Machine-learning estimates, not calculations

Hf<sub>5</sub>Ge<sub>3</sub>(10-10) [P6<sub>3</sub>/mcm] on RuSb<sub>2</sub>(110) [Pnnm] by estimated r²SCAN+rVV10 (remark: this method failed a lab check: work of separation) → work per unit area to separate the interface into two free surfaces 2.67 J/m2